Surrogate-model predictions

Task: estimate the ML-predicted HSE06 result for a complex of carbon at an oxygen site and cadmium substituting for silicon in α-quartz SiO2 (remark: shallow levels aren't counted).
Answer: E_C − ε(0/-1) 3.6 eV

Task: estimate the ML-HSE06 result for a complex of molybdenum on the lanthanum site and a missing lanthanum atom in hexagonal La2O3.
Answer: fixed-charge binding energy for Mo_La(+3) + v_La(-1) → Mo_La–v_La(+2) 0.81 eV

Q: What does ML-predicted HSE06 give for Ga substituting for C as a nearest neighbour of one Sb atom in place of a host Si atom in 4H-SiC (remark: shallow levels aren't counted)?
A: The +2/+1 ionization level above the VBM is 0.2 eV.

Task: estimate the ML-predicted r2SCAN result for Cr on the C site paired with a C vacancy in rock-salt TiC.
Answer: migration barrier 4.79 eV